Output of a DFT surrogate for known or invented materials:

According to ML-r²SCAN, AlIn2Cu4Ni3Pd2 [F-43m] has a real part ε$_{1}$ of the complex permittivity for 633 nm light of -6.5.
According to ML-r²SCAN, Ni10HoGe2 [P4/nmm] has a real part ε$_{1}$ of the complex permittivity for 633 nm light of -7.4.
At the ML-r²SCAN level, Fe3Ge4BiS4 [R-3m] shows a real part ε$_{1}$ of the complex permittivity for 633 nm light of 11.3.
At the ML-r2SCAN+rVV10 level, La$_{2}$YScNi$_{2}$Te$_{7}$ [#146] shows a real part ε$_{1}$ of the complex permittivity for 633 nm light of 9.8.
According to ML-r²SCAN, Ra$_{2}$YHfO$_{6}$ (radium yttrium hafnium oxide) [#6] has a real part ε$_{1}$ of the complex permittivity for 633 nm light of 2.4.
According to ML-r²SCAN, intermetallic LaY$_{3}$PdGa [#10] has a real part ε$_{1}$ of the complex permittivity for 633 nm light of -4.2.
At the ML-r²SCAN level, intermetallic Y$_{3}$RhCs$_{8}$ [#121] shows a real part ε$_{1}$ of the complex permittivity for 633 nm light of -1.9.
According to ML-r²SCAN, intermetallic Mg$_{6}$NiZn$_{5}$ [#38] has a real part ε$_{1}$ of the complex permittivity for 633 nm light of -24.6.
At the ML-r²SCAN level, intermetallic TaPd$_{2}$Zn [#123] shows a real part ε$_{1}$ of the complex permittivity for 633 nm light of -7.3.
According to ML-r²SCAN, Mg8IrAg2 [I4/mmm] has a real part ε$_{1}$ of the complex permittivity for 633 nm light of -11.4.
According to ML-r²SCAN, intermetallic NiRuSr$_{2}$ [#26] has a real part ε$_{1}$ of the complex permittivity for 633 nm light of 2.8.
At the ML-r²SCAN level, intermetallic V$_{2}$Ga$_{6}$Ir [#12] shows a real part ε$_{1}$ of the complex permittivity for 633 nm light of 13.6.
According to ML-r²SCAN, intermetallic FeSc$_{3}$ [#194] has a real part ε$_{1}$ of the complex permittivity for 633 nm light of 2.2.
At the ML-r²SCAN level, intermetallic ScNi$_{4}$Sn [#216] shows a real part ε$_{1}$ of the complex permittivity for 633 nm light of -0.8.
At the ML-r²SCAN level, SrBaRh2Ni4 [Amm2] shows a real part ε$_{1}$ of the complex permittivity for 633 nm light of -4.5.
According to ML-r²SCAN, intermetallic Y$_{6}$Pd$_{5}$Cu [#139] has a real part ε$_{1}$ of the complex permittivity for 633 nm light of -5.0.
According to ML-r²SCAN, intermetallic Ca$_{2}$Au$_{15}$Ga$_{2}$ [#166] has a real part ε$_{1}$ of the complex permittivity for 633 nm light of -11.4.
At the ML-r²SCAN level, intermetallic MgZnAu$_{2}$ [#11] shows a real part ε$_{1}$ of the complex permittivity for 633 nm light of -18.8.
At the ML-r²SCAN level, intermetallic LaZn$_{2}$Au$_{4}$ [#71] shows a real part ε$_{1}$ of the complex permittivity for 633 nm light of -10.0.
According to ML-r²SCAN, intermetallic La$_{2}$RhCoSn [#11] has a real part ε$_{1}$ of the complex permittivity for 633 nm light of 2.7.
At the ML-r²SCAN level, intermetallic Zn$_{5}$Ni$_{4}$Pd [#115] shows a real part ε$_{1}$ of the complex permittivity for 633 nm light of -7.5.
At the ML-r²SCAN level, Zr4PdRh [I422] shows a real part ε$_{1}$ of the complex permittivity for 633 nm light of -5.9.
According to ML-r²SCAN, Sc3HfO6 [P21/m] has a real part ε$_{1}$ of the complex permittivity for 633 nm light of 2.6.
At the ML-r²SCAN level, Ta3GaC [Cmcm] shows a real part ε$_{1}$ of the complex permittivity for 633 nm light of 3.0.
At the ML-r²SCAN level, Zr3Ni8Co [I4mm] shows a real part ε$_{1}$ of the complex permittivity for 633 nm light of -3.0.
At the ML-r²SCAN level, intermetallic Ca$_{4}$Pd$_{3}$Ag [#123] shows a real part ε$_{1}$ of the complex permittivity for 633 nm light of -12.8.
According to ML-r²SCAN, Mg$_{8}$Nb$_{8}$CrCo$_{8}$Ir$_{7}$ [#164] has a real part ε$_{1}$ of the complex permittivity for 633 nm light of 13.5.
According to ML-r²SCAN, intermetallic Sr$_{3}$Cu$_{2}$Ga$_{7}$ [#166] has a real part ε$_{1}$ of the complex permittivity for 633 nm light of -11.5.
According to ML-r²SCAN, intermetallic Nb$_{12}$AuZn$_{3}$ [#47] has a real part ε$_{1}$ of the complex permittivity for 633 nm light of -7.7.
At the ML-r²SCAN level, intermetallic Hf$_{2}$Cu [#139] shows a real part ε$_{1}$ of the complex permittivity for 633 nm light of 3.6.
According to ML-r²SCAN, MnPd$_{6}$Ge (manganese palladium germanide) [#123] has a real part ε$_{1}$ of the complex permittivity for 633 nm light of -1.4.
At the ML-r²SCAN level, Fe6RuGe [Pm-3] shows a real part ε$_{1}$ of the complex permittivity for 633 nm light of -4.7.